CaGa2O4 [Cmcm], interstitial Ca, in the growth that favours it most / ML-r2SCAN with HSE06 band edges (remark: further charges may be stable) / formation energy with Fermi level in mid gap: 4.24 eV
InAl3As4 [P-43m], Pd on Al's site / an ML model of the study of a defect (r2SCAN, against HSE06's band edges) (remark: further charges may be stable) / defect's formation energy in mid-gap, under the growth that favours it: 2.05 eV
Ti₂RhIrAs₂ [Pm], C substitutional on As, under the most favorable growth conditions for the defect / ML-r2SCAN with HSE06 band edges (remark: further charges may be stable) / formation energy with Fermi level in mid gap: 4.46 eV
α-Tb₂S₃, F substitutional on S, under the most favorable growth conditions for the defect / ML-r2SCAN with HSE06 band edges (remark: further charges may be stable) / formation energy with Fermi level in mid gap: -0.63 eV
La₂ZrSe₅ [Pnma], Se vacancy, under the most favorable growth conditions for the defect / ML-r2SCAN+rVV10 with HSE06 band edges (remark: further charges may be stable) / formation energy with Fermi level in mid gap: 0.34 eV
Bi₂Se₃ [C2/m], Bi vacancy, under the most favorable growth conditions for the defect / ML-r2SCAN+rVV10 with HSE06 band edges (remark: further charges may be stable) / formation energy with Fermi level in mid gap: 1.11 eV
MgSnO₃ [R-3], Y substitutional on O / an ML model of the study of a defect (r2SCAN, against HSE06's band edges) (remark: further charges may be stable) / defect's formation energy in mid-gap, under the growth that favours it: 3.82 eV
Ba₂ZnN₂ [Cc], Ba vacancy, under the most favorable growth conditions for the defect / ML-r2SCAN with HSE06 band edges (remark: further charges may be stable) / formation energy with Fermi level in mid gap: 3.25 eV